Estimated by a model fitted to DFT

According to ML-predicted r²SCAN+rVV10, the Bi2O3(010) (bismite type)–Cu(001) interface (remark: this method failed a lab check: a work of adhesion's change between two substrates) has a work of separation of 0.9 J/m². According to ML-predicted r²SCAN+rVV10, loellingite FeAs2(001)/orthorhombic InVO4(011) has a work of separation of 1.4 J/m². At the ML-predicted r²SCAN+rVV10 level, trigonal Hf2N2S(0001)/orthorhombic CsCuO(110) shows a work of separation of 0.4 J/m². According to ML-predicted r²SCAN+rVV10, F-43m BeS(111)B on R3m InSe(0001) has a work of separation of 0.4 J/m². At the ML-predicted r²SCAN+rVV10 level, P63/mmc PtSb(10-11) on Fm-3m Pb(111) shows a work of separation of 1.7 J/m². According to ML-predicted r²SCAN+rVV10, hexagonal Tm(0001)/orthorhombic CaTi2O4(010) has a work of separation of 3.2 J/m². At the ML-predicted r²SCAN+rVV10 level, trigonal La2O3(0001)/monoclinic MgGeO3(11-1) shows a work of separation of 1.4 J/m². At the ML-predicted r²SCAN+rVV10 level, rhombohedral Th3N4(01-15)/orthorhombic ZnSiN2(100) shows a work of separation of 1.9 J/m². At the ML-predicted r²SCAN+rVV10 level, orthorhombic FeAl3Si2(001)/L12 NbRh3(100) shows a work of separation of 5.2 J/m². At the ML-predicted r²SCAN+rVV10 level, orthorhombic Ta5B6(010)/CsCl-type PrHg(110) shows a work of separation of 3 J/m². According to ML-predicted r²SCAN+rVV10, C2/m CuAl(11-2) on Fm-3m CaSe(100) (remark: this method failed a lab check: work of separation) has a work of separation of 0.8 J/m². At the ML-predicted r²SCAN+rVV10 level, tetragonal Hf3Ge2(100)/hexagonal NdGa2(0001) shows a work of separation of 2.9 J/m². At the ML-predicted r²SCAN+rVV10 level, P63/mcm Hf5Si3(10-10) on Pm-3m NdCd(110) shows a work of separation of 2.8 J/m². According to ML-predicted r²SCAN+rVV10, fcc Ag(110)/rhombohedral Ba3Nb2O8(01-12) (remark: this method failed a lab check: work of separation) has a work of separation of 0.6 J/m². At the ML-predicted r²SCAN+rVV10 level, CsCl-type NdHg(111)/TiSi2-type RuAl2(001) (remark: this method failed a lab check: work of separation) shows a work of separation of 2.4 J/m². According to ML-predicted r²SCAN+rVV10, the HfO2(110) (polar orthorhombic hafnia structure)–Mo(110) interface (remark: this method failed a lab check: a work of adhesion's change between two substrates) has a work of separation of 2 J/m². At the ML-predicted r²SCAN+rVV10 level, monoclinic ZrTe3(001)/orthorhombic CoAsS(010) (remark: this method failed a lab check: work of separation) shows a work of separation of 0.4 J/m². According to ML-predicted r²SCAN+rVV10, pyrite-type CuS2(100)/hexagonal WN(0001) has a work of separation of 3.7 J/m². According to ML-predicted r²SCAN+rVV10, P63/mmc Dy(10-11) on P6422 TaSi2(10-11) has a work of separation of 3.3 J/m². According to ML-predicted r²SCAN+rVV10, Pm-3m YB6(111) on Pmmn Ag3Sn(100) has a work of separation of 1.4 J/m². At the ML-predicted r²SCAN+rVV10 level, bcc Mo(110)/tetragonal TiH2(112) shows a work of separation of 3.2 J/m². At the ML-predicted r²SCAN+rVV10 level, Pm-3m Ti3AlC(111) on Fm-3m LaH2(111) shows a work of separation of 2.4 J/m². According to ML-predicted r²SCAN+rVV10, P63/mmc Ti2AlC(0001) on Fm-3m ThO2(110) (remark: this method failed a lab check: work of separation) has a work of separation of 1.6 J/m². At the ML-predicted r²SCAN+rVV10 level, hexagonal YCu5(10-10)/trigonal MgI2(0001) (remark: this method failed a lab check: work of separation) shows a work of separation of 0.3 J/m².